Machine-learning estimates, not calculations

1. orthorhombic MgB7(001) covered by MAX-phase Ti2AlN(0001): ML-estimated r²SCAN+rVV10 (remark: this method failed a lab check: work of separation) work of separation 4.02 J/m2
2. I4/mcm Hf2Ge(112) on P-421m BaTe3(101): ML-estimated r²SCAN+rVV10 (remark: this method failed a lab check: work of separation) work of separation 2.17 J/m2
3. cubic K2PdCl6(111) covered by α-SrUO4(01-12): ML-estimated r²SCAN+rVV10 work of separation 0.46 J/m2
4. orthorhombic ZnSiN2(010) covered by α-B6O(01-12): ML-estimated r²SCAN+rVV10 work of separation 3.79 J/m2